Formula & Symmetry & Case & Method & Remark & Result \\
\hline
a-GaSiTe (atomic ratio Ga:Si:Te = 8:89:3) & - & - & ML-r2SCAN+D3 & a learned potential made the glass & formation energy -0.42 eV/atom \\
NiTa4N3 (nickel tantalum nitride) & P63/mmc & (10-10) face & ML-PBEsol & - & work function 4.10 eV \\